Values estimated by a neural network (not first-principles results)

ML-r2SCAN + spin-orbit coupling run on Th2H2TeS2 (R-3m) finished: valence-band spin-splitting coefficient α = 0.0000 eV Å
ML-r2SCAN + spin-orbit coupling run on Rb5GeP3 (P4/mmm) finished: valence-band spin-splitting coefficient α = 0.0000 eV Å
ML-r2SCAN + spin-orbit coupling run on CaPdP2O7 (Pmm2) finished: valence-band spin-splitting coefficient α = 0.0679 eV Å
ML-r2SCAN + spin-orbit coupling run on Pa2SnO6 (R32) finished: valence-band spin-splitting coefficient α = 0.1052 eV Å
ML-r2SCAN + spin-orbit coupling run on La2Mn2Hg6N3Cl7 (P-3m1) finished: valence-band spin-splitting coefficient α = 0.0000 eV Å
ML-r2SCAN + spin-orbit coupling run on C11H12CoN2O4 (P-1) finished: valence-band spin-splitting coefficient α = 0.0000 eV Å
ML-r2SCAN + spin-orbit coupling run on CaSn3(P2S7)2 (P2_1/c) finished: valence-band spin-splitting coefficient α = 0.0000 eV Å
ML-r2SCAN + spin-orbit coupling run on K5NaPoO2 (P4/mmm) finished: valence-band spin-splitting coefficient α = 0.0000 eV Å
ML-r2SCAN + spin-orbit coupling run on C9H11AlO2S (P-1) finished: valence-band spin-splitting coefficient α = 0.0000 eV Å
ML-r2SCAN + spin-orbit coupling run on Na8OS3 (I4/mmm) finished: valence-band spin-splitting coefficient α = 0.0000 eV Å
ML-r2SCAN + spin-orbit coupling run on Na2HfMnCu3Br10 (Pmn2_1) finished: valence-band spin-splitting coefficient α = 0.0868 eV Å
ML-r2SCAN + spin-orbit coupling run on BaAg2O2 (P-3m1) finished: valence-band spin-splitting coefficient α = 0.0000 eV Å